Surrogate-model predictions

TiAl(101) on Zr-ended CaZrO3(010) (orthorhombic perovskite structure) was studied in surrogate r2SCAN+rVV10 (remark: this method failed a lab check: a work of adhesion's change between two substrates), where its work of separation W_sep equals 1.85 J m⁻².
P3221 SiO2(10-10) on P212121 Ag2GeO3(010) was studied in surrogate r2SCAN+rVV10, where its work of separation W_sep equals 2.66 J m⁻².
Ru(0001) deposited on V-terminated V₃Si(111) (A15 structure) was studied in surrogate r2SCAN+rVV10 (remark: this method has passed no lab check, and failed one on pairs that react), where its work of separation W_sep equals 5.18 J m⁻².
P2₁/c Pd₇Se₂(001) grown on P6₃/mmc MoS₂(0001) was studied in surrogate r2SCAN+rVV10 (remark: this method failed a lab check: work of separation), where its work of separation W_sep equals 0.74 J m⁻².
P6/mmm HfB₂(112̄0) grown on P1̄ HfZrO₄(001) [baddeleyite (001)] was studied in surrogate r2SCAN+rVV10 (remark: this method failed a lab check: work of separation), where its work of separation W_sep equals 2.2 J m⁻².
Within surrogate r2SCAN+rVV10, Pmmn RuB₂(110) grown on I4/mmm Pt₂Si(101) is found to have a work of separation W_sep of 2.91 J m⁻².
Cr(110) deposited on Ca-terminated CaSnO₃(010) (orthorhombic perovskite structure) was studied in surrogate r2SCAN+rVV10 (remark: this method failed a lab check: a work of adhesion's change between two substrates), where its work of separation W_sep equals 1.46 J m⁻².
Within surrogate r2SCAN+rVV10, Ga(010) deposited on PdSi(011) (MnP structure) (remark: this method has passed no lab check, and failed one on pairs that react) is found to have a work of separation W_sep of 2.02 J m⁻².